Within ML-r2SCAN+rVV10, Cl1 Cs5 Te2 (space group I4/mcm) is found to have a hole effective mass of 2.59 m_e. Cs1 F6 Ge1 Mo1 (space group Imma) was studied in ML-r2SCAN+U, where its hole effective mass equals 3.8 m_e. C14H13AgF6N5P (space group P-1) was studied in ML-r2SCAN+rVV10, where its hole effective mass equals 6.7 m_e. Within ML-r2SCAN+rVV10, C23H28P2O5 (space group C2) is found to have a hole effective mass of 13.2 m_e. Within ML-r2SCAN+rVV10, Gd1 I6 Na3 (space group P42_12) is found to have a hole effective mass of 2.14 m_e. Within ML-r2SCAN+rVV10, Cl6 In1 Li5 (space group C2/m) is found to have a hole effective mass of 1.52 m_e. Within ML-r2SCAN+rVV10, Br4 I2 Rb2 Ti1 (space group I4/mmm) is found to have a hole effective mass of 1.09 m_e. Cu5 O30 S4 Sr10 W1 (space group C2/m) was studied in ML-DFT-r2SCAN, where its hole effective mass equals 3.4 m_e. ZnCa2F6 (space group C2/m) was studied in ML-r2SCAN+rVV10, where its hole effective mass equals 3.19 m_e. Cr2 Ge3 O12 (space group I-4) was studied in ML-DFT-r2SCAN, where its hole effective mass equals 12.1 m_e. Hf7ZrO16 (space group P1) was studied in ML-DFT-r2SCAN, where its hole effective mass equals 2.27 m_e. Rb3AuS2 (space group R-3c) was studied in ML-r2SCAN+rVV10, where its hole effective mass equals 7.8 m_e. Cs2HfTe3O12 (space group Ama2) was studied in ML-DFT-r2SCAN, where its hole effective mass equals 3.3 m_e. Within ML-r2SCAN, without spin-orbit coupling, averaged at 300 K, over all directions, Ga4 In2 Sn3 Te3 (space group R-3m) is found to have an avg. m_h* of 0.283 m_e. As4 Cu3 H1 Na5 O16 (space group P1) was studied in ML-r2SCAN+U, where its hole effective mass equals 12.9 m_e. ordered CsTe0.5S1.5 (space group P2_1/c) was studied in ML-DFT-r2SCAN, where its hole effective mass equals 7.6 m_e. Within ML-r2SCAN+rVV10, K3 Np1 S6 Sn2 (space group C2/m) is found to have a hole effective mass of 1.78 m_e. Within ML-r2SCAN+rVV10, As6 Be2 Mg1 (space group P4_12_12) is found to have a hole effective mass of 0.76 m_e. Within ML-HSE06 with spin-orbit coupling where it matters, averaged at 300 K, over all directions, CdSnSbCl (space group R-3m) is found to have a direction-averaged hole mass from HSE06 of 0.36 m_e. Within ML-r2SCAN+rVV10, Br6 Na2 Th1 (space group Pnnm) is found to have a hole effective mass of 4.4 m_e. Within ML-DFT-r2SCAN, Cs1 Nd1 O2 S6 W2 (space group P-3m1) is found to have a hole effective mass of 1.85 m_e. Within ML-r2SCAN+rVV10, C1 Cs1 N1 Se1 (space group P2_1/c) is found to have a hole effective mass of 5.3 m_e. Within ML-r2SCAN+rVV10, C14H18N3OI (space group Cmc2_1) is found to have a hole effective mass of 8.5 m_e. Within ML-DFT-r2SCAN, Cl1 H3 Li4 O3 (space group P2_1/m) is found to have a hole effective mass of 9.0 m_e.